Approximate values from a learned model (not calculations).

| Formula | Symmetry | Functional | Density of states effective mass for electrons [m₀] |
|---|---|---|---|
| SrIrSbO6 | P-31c | ML-r²SCAN | 13.3 |
| KPMo2O8 | P-3m1 | ML-r²SCAN+U | 9.4 |
| RbLu(MoO4)2 | P-3 | ML-r²SCAN | 3.7 |
| Fr3Pu3VCl14 | Pmm2 | ML-r²SCAN+U+rVV10 | 11.4 |
| Cd2AlTaO6 | R3 | ML-r²SCAN | 0.37 |
| AlTiTaO6 | Ima2 | ML-r²SCAN | 3.5 |
| RbAgHfS3 | P21/m | ML-r²SCAN+rVV10 | 1.40 |
| Ca2IrOsO6 | P21/c | ML-r²SCAN | 3.4 |
| RbLiSiSe3 | C2/m | ML-r²SCAN+rVV10 | 1.09 |
| Sm3Al7NiSe3S10 | Cc | ML-r²SCAN | 3.9 |
| LaBiMoO6 | P312 | ML-r²SCAN | 3.3 |
| NaAgCdCl4 | Imma | ML-r²SCAN | 0.37 |
| Cd4AlPTe4 | F-43m | ML-r²SCAN+rVV10 | 0.106 |
| Ba3TeO2 | Immm | ML-r²SCAN+rVV10 | 0.67 |
| C11Cs16Cl2N2O2Co | P-1 | ML-r²SCAN+rVV10 | 2.9 |
| CaPuO4 | P1 | ML-r²SCAN | 4.8 |